Output of a DFT surrogate for possibly hypothetical materials.

Calculations on a BaSnO3/LaGa0.5In0.5O3 heterostructure, coherently strained to (001)-oriented BiInO3 with an ML model of a dielectric-dependent hybrid with spin–orbit coupling (remark: this method failed a lab check) yield a valence-band offset (BaSnO3 minus LaGa0.5In0.5O3) of -0.47 eV. With ML-r²SCAN with HSE06 band edges, we obtain for ZrOs2 on CdTe (001) (remark: this method failed a lab check) an n-type Schottky barrier height of 0.49 eV. With ML-r2SCAN meta-GGA, we obtain for amorphous Co-Fe-B (40 at.% Fe and 7 at.% B, balance Co) (remark: a learned potential made the glass; the modulus is about 15% above a fully relaxed glass's) a Young's modulus of elasticity of 159 GPa. Calculations on Sc4Ga4S11 (P1) with ML-r2SCAN meta-GGA yield a r2SCAN-BTE orientationally averaged lattice thermal conductivity at 300 K in the isotopically pure limit of 2.34 W/m·K. With ML-r2SCAN meta-GGA, we obtain for an amorphous SiO2/HfO2 gate stack with 50% Ho–50% Mg oxide dipole layer (remark: a learned potential made the glass; this method failed a lab check; the HfO2 is largely crystalline) a V_t shift of -0.343 V. With an ML model of the study of a defect (r²SCAN, against HSE06's band edges), we obtain for hydrogen at an interstitial site in ZnGeO3 (R-3) (remark: further charges may be stable) a formation energy of the defect with the Fermi level at mid-gap, under growth conditions that favour it of 0.24 eV. With ML-r2SCAN meta-GGA, we obtain for a dilute Mo solute in Au a solution energy referenced to the solute's elemental chemical potential of 1.35 eV. Calculations on B–Mg–Al–Si–O glass (24.5 at.% B, 5.6 at.% Mg, 5.2 at.% Al, 4.8 at.% Si and 59.8 at.% O) with ML-r²SCAN+rVV10 (remark: a learned potential made the glass) yield a density ρ of 2.20 g/cm^3.